Machine-learning estimates (not simulated directly)

ML-PBEsol+U gives rhombohedral NiTiO3 (nickel titanium oxide) (space group R-3, rhombohedral) (remark: without LO-TO splitting) a top zone-centre optical mode of 696 cm⁻¹. ML-r2SCAN+rVV10 gives triclinic KNa6LiTe4 (potassium sodium lithium telluride) (space group P-1, triclinic) (remark: without LO-TO splitting) a top zone-centre optical mode of 263 cm⁻¹. ML-r2SCAN+rVV10 predicts that rhombohedral Rb9Gd7Sc2PaTe20 (space group R-3m, rhombohedral) (remark: without LO-TO splitting) has a top zone-centre optical mode of 183 cm⁻¹. ML-DFT (r2SCAN) predicts that triclinic FrMnAl7RuF30 (space group P-1, triclinic) (remark: without LO-TO splitting) has a top zone-centre optical mode of 768 cm⁻¹. ML-DFT (r2SCAN) gives rhombohedral Ba3NiMoPbO8 (space group R3c, rhombohedral) (remark: without LO-TO splitting) a top zone-centre optical mode of 768 cm⁻¹. ML-r2SCAN+rVV10 predicts that hexagonal Tb3AgSiSe7 (space group P63, hexagonal) (remark: without LO-TO splitting) has a top zone-centre optical mode of 439 cm⁻¹. ML-r2SCAN+rVV10 gives monoclinic Ca3Al2As4 (calcium aluminum arsenide) (space group C2/c, monoclinic) (remark: without LO-TO splitting) a top zone-centre optical mode of 370 cm⁻¹. ML-DFT (r2SCAN) predicts that rhombohedral BiGaF6 (bismuth gallium fluoride) (space group R-3, rhombohedral) (remark: without LO-TO splitting) has a top zone-centre optical mode of 572 cm⁻¹. ML-r2SCAN+U+rVV10 gives orthorhombic Rb2ZnBr4 (rubidium zinc bromide) (space group Pnma, orthorhombic) (remark: without LO-TO splitting) a top zone-centre optical mode of 232 cm⁻¹. ML-DFT (r2SCAN) gives monoclinic HGaO2 (space group C2, monoclinic) (remark: without LO-TO splitting) a top zone-centre optical mode of 3135 cm⁻¹. ML-r2SCAN+U+rVV10 gives orthorhombic CsRb2CuBr5 (cesium rubidium copper bromide) (space group Pmna, orthorhombic) (remark: without LO-TO splitting) a top zone-centre optical mode of 226 cm⁻¹. ML-r2SCAN+U predicts that triclinic CaNi(SeO4)2 (space group P1, triclinic) (remark: without LO-TO splitting) has a top zone-centre optical mode of 931 cm⁻¹. ML-r2SCAN+rVV10 predicts that Zr3Se4I5Br (space group P2/c) (remark: without LO-TO splitting) has a top zone-centre optical mode of 310 cm⁻¹. ML-r2SCAN+rVV10 gives orthorhombic MnV2H19C20O6 (space group Pma2, orthorhombic) (remark: without LO-TO splitting) a top zone-centre optical mode of 3199 cm⁻¹. ML-DFT (r2SCAN) gives monoclinic InFeO2 (indium iron oxide) (space group C2/m, monoclinic) (remark: without LO-TO splitting) a top zone-centre optical mode of 609 cm⁻¹. ML-DFT (r2SCAN) gives monoclinic Ag15CuGa8B8O32 (space group C2, monoclinic) (remark: without LO-TO splitting) a top zone-centre optical mode of 1141 cm⁻¹. ML-r2SCANh predicts that rhombohedral Ba2PrAsO6 (space group R-3, rhombohedral) (remark: without LO-TO splitting) has a top zone-centre optical mode of 751 cm⁻¹. ML-DFT (r2SCAN) predicts that orthorhombic GaSbSe3 (space group Pnma, orthorhombic) (remark: without LO-TO splitting) has a top zone-centre optical mode of 273 cm⁻¹. ML-r2SCAN+rVV10 predicts that monoclinic Cs2AcBiSe4 (cesium actinium bismuth selenide) (space group P2/m, monoclinic) (remark: without LO-TO splitting) has a top zone-centre optical mode of 166 cm⁻¹. ML-DFT (r2SCAN) predicts that orthorhombic NaGaSb4 (sodium gallium antimonide) (space group Pnma, orthorhombic) (remark: without LO-TO splitting) has a top zone-centre optical mode of 217 cm⁻¹. ML-DFT (r2SCAN) gives hexagonal KAgIn2O4 (potassium silver indium oxide) (space group P63/mmc, hexagonal) (remark: without LO-TO splitting) a top zone-centre optical mode of 619 cm⁻¹. ML-r2SCANh gives cubic V4Cd2SnS12 (vanadium cadmium tin sulfide) (space group F-43m, cubic) (remark: without LO-TO splitting) a top zone-centre optical mode of 438 cm⁻¹. ML-DFT (r2SCAN) predicts that LiBa2AlO4 (space group P21/m) (remark: without LO-TO splitting) has a top zone-centre optical mode of 775 cm⁻¹. ML-DFT (r2SCAN) predicts that monoclinic Gd2FeSi2AgO9 (space group Pm, monoclinic) (remark: without LO-TO splitting) has a top zone-centre optical mode of 1002 cm⁻¹. ML-DFT (r2SCAN) gives trigonal Ra3Ga5Ir3Pd3O25 (space group P312, trigonal) (remark: without LO-TO splitting) a top zone-centre optical mode of 728 cm⁻¹. ML-r2SCAN+U gives monoclinic Mn2AsP3O8 (space group Pc, monoclinic) (remark: without LO-TO splitting) a top zone-centre optical mode of 1178 cm⁻¹. ML-DFT (r2SCAN) gives LiCu11(PO4)4 (space group Cm) (remark: without LO-TO splitting) a top zone-centre optical mode of 1125 cm⁻¹. ML-r2SCAN+U gives tetragonal YFeO4 (yttrium iron oxide) (space group I4122, tetragonal) (remark: without LO-TO splitting) a top zone-centre optical mode of 787 cm⁻¹. ML-r2SCAN+rVV10 gives GaAlS2 (space group C2/c) (remark: without LO-TO splitting) a top zone-centre optical mode of 487 cm⁻¹. ML-DFT (r2SCAN) gives triclinic C15H11IO4 (space group P-1, triclinic) (remark: without LO-TO splitting) a top zone-centre optical mode of 3153 cm⁻¹. ML-r2SCAN+rVV10 gives RbCl (space group I41/amd) (remark: without LO-TO splitting) a top zone-centre optical mode of 146 cm⁻¹. ML-DFT (r2SCAN) predicts that triclinic BaCuO2(O2) (space group P-1, triclinic) (remark: without LO-TO splitting) has a top zone-centre optical mode of 1120 cm⁻¹.